ML-r²SCAN, against HSE06's band edges predicts that interstitial Li in ordered Ba0.75Sr2.25BiBr3 in R-3m, #166 has a min(ET − EV, EC − ET) for the deepest defect level of 0.304 eV.
ML-r2SCAN gives Au3Cl2Bi2 in C2/m, #12 a CIELAB lightness of 72.9.
ML-r²SCAN+U predicts that HfCu16Gd7O32 in P1, #1 has an elastic stiffness C66 of 69.9 GPa.
ML-r2SCAN gives Zn2NiS4 in C2/m, #12 an interband ε2 averaged over 800–2500 nm of 15.0.